Surrogate-model predictions

A W_Al-Y_Al pair in sapphire (Al2O3) was studied in ML-estimated HSE06 (remark: shallow levels aren't counted), where its (2-/3-) CTL above the VBM equals 7.74 eV.